Rough figures, taken from calculations and perturbed at random

At the approximate HSE06 level, Sc on Al's site next to Ti on Al's site in wurtzite AlN [P63mc] shows an energy lowering upon pairing, Sc_Al(0) + Ti_Al(0) → Sc_Al–Ti_Al(0) of 0.03 eV.

At the approximate HSE06 level, a vacancy of O next to a vacancy of O in bixbyite Y2O3 shows an energy released by the reaction v_O(+2) + v_O(+2) → v_O–v_O(+4) of -1.17 eV.

At the approximate HSE06 level, the 1NN complex of a vacant O site with the Sn-on-Hf substitution in monoclinic HfO2 [P21/c] shows an energy lowering upon pairing, Sn_Hf(-2) + v_O(0) → Sn_Hf–v_O(-2) of 1.68 eV.

At the approximate HSE06 level, an extra K atom between lattice sites next to the Ga_Si substitutional defect in quartz (SiO2) [P3221] shows a binding energy with pair and constituents neutral of 7.02 eV.

At the approximate HSE06 level, Be substituting for Si immediately neighbouring As occupying one Si site in 4H-SiC shows an energy lowering upon pairing, As_Si(+1) + Be_Si(-2) → As_Si–Be_Si(-1) of 0.86 eV.

According to approximate HSE06, the Mg_Hf-N_O complex in HfZrO4 [Pc] (an ordered alloy) has a binding energy associated with Mg_Hf(-2) + N_O(+1) → Mg_Hf–N_O(-1) of 0.5 eV.

At the approximate HSE06 level, the nearest-neighbour configuration of one Zn atom in place of a host In atom and N on the O sublattice in c-In2O3 shows a binding energy associated with N_O(+2) + Zn_In(-1) → N_O–Zn_In(+1) of 1.74 eV.

According to approximate HSE06, interstitial H next to interstitial H in rutile TiO2 (remark: sensitive to the host's soft mode) has a binding energy (positive if they attract) (H_i(+1) + H_i(+1) → H_i–H_i(+2)) of 0.05 eV.

At the approximate HSE06 level, Li on Zn's site next to a vacancy of Ga in crystalline InGaZnO4, with Ga and Zn ordered in rows (remark: the host may rearrange around Li_Zn–v_Ga(+2); Li_Zn–v_Ga can rearrange into a lower defect; the host may rearrange around v_Ga(0); v_Ga can rearrange into a lower defect) shows a binding energy for E_F pinned at the valence band's top of 2.58 eV.